## triclinic AgAuF₅ [P1̄, #2]
ML-r²SCAN results
vibrational free energy at 298 K: -2 meV/atom